Rough figures, taken from calculations and perturbed at random

compound & case & method & +4/+3 thermodynamic level below the CBM [eV] \\
\hline
monoclinic ZrO2 & complex of Cl occupying one O site and substitutional Sr on the Zr site at nearest-neighbour separation & approximate HSE06 & 5.43 \\